Estimates, from a fitted model

Table. ML-estimated high-frequency relative permittivity.
MgSnSb2 = 11.9
terbium(III) telluride (space group R3̄m) = 10.7
Li₃Ta₃Ge₃Bi₂O₁₈ = 4.27
LiNiSb₃As₃F₂₇ = 2.19
Si₀.₇Ti₀.₃Te₂ = 10.9
BeSiP₂ = 8.5
CrSn₆N₉ = 7.3
La₂CdF₈ = 2.46